Estimates, from a fitted model

Columns: ML-estimated band gap [electron volts]; ML-estimated θ_D [K]; ML-estimated volume per atom [Å^3]; ML-estimated Youngs modulus [GPa]; ML-estimated thermal expansion coefficient [10⁻⁶ K⁻¹]
RbZr$_{0.6}$Mo$_{1.4}$O$_{6}$, 3.51 261 17.76 44.3 18.5
HgZr$_{2}$Ba$_{3}$Te$_{2}$S$_{14}$, 2.05 226 25.5 47.8 13.9
SnGa$_{2}$S$_{4}$, 2.46 252 23.0 48.6 11.8
Ca0.1Ba0.9SV2O8, 1.89 374 13.24 81 12.5
BiCrO$_{4}$, 1.47 291 13.92 85 10.6
SeO, 3.07 189 18.76 27.5 32.3
Ba2CoLi2(SeO)2, 1.99 254 19.14 81 15.9
BaCaPdO3, 1.45 393 15.42 139 10.7
Cs$_{0.088}$InCu$_{0.792}$Ag$_{0.1}$S$_{2}$, 1.55 257 21.8 63 10.2
CH3Br0.03Cl0.97 (Cmc21), 6.91 213 12.25 10.0 35.4
hexagonal SrSi$_{3}$Ti$_{0.3}$Ru$_{0.7}$O$_{9}$ (P$\bar{6}$c2), 2.80 531 12.88 135 4.5
Ba$_{5}$As$_{3}$, 0.62 174 36.8 41.2 18.4
V$_{2}$ZnCa$_{2}$O$_{8}$, 3.08 425 13.02 92 10.4
CdAs$_{4}$Sb$_{4}$Se, 0.74 203 26.7 53 13.4
Si$_{0.7}$Sn$_{0.3}$O$_{2}$, 5.57 570 12.34 155 5.0
AlCuTe$_{0.2}$Se$_{1.8}$, 2.52 271 22.1 75 8.5
SnTl$_{2}$La$_{2}$Sb$_{2}$Se$_{9}$, 0.99 178 28.3 45.1 16.3
Fe$_{0.97}$Ni$_{0.03}$P$_{2}$, 0.28 742 12.83 354 8.9
NbCsSe$_{6}$, 1.42 153 29.7 23.7 25.7
SnCdSrS$_{4}$, 2.63 232 25.8 47.6 12.0
Cs$_{2}$Te$_{0.92}$Sn$_{0.08}$Cl$_{6}$, 2.82 137 31.6 16.2 41.3
Ga0.16In1.84Se3, 1.83 186 28.0 39.8 10.7
SnCdAg2Se4, 1.05 167 27.4 36.2 4.4
K0.97Cs0.03Ba3Ca4V7Cu3O28, 2.02 383 14.31 85 9.0
KGaGeS4, 3.32 233 25.4 32.2 18.8
GaSb$_{0.1}$P$_{0.9}$, 1.95 413 21.0 127 5.1
Na$_{8}$S$_{6}$Ge, 3.03 304 22.4 36.5 26.7
ZnON$_{2}$, 4.01 325 13.17 52 15.6
BaAl2S4, 5.01 291 25.1 53 12.0
K6Hg0.94Mg0.06S4, 2.45 204 30.2 27.9 27.3
In$_{1.99}$Sn$_{0.01}$O$_{3}$, 3.32 420 12.82 175 8.4
Cs3Sn7, 0.78 127 41.5 19.6 28.1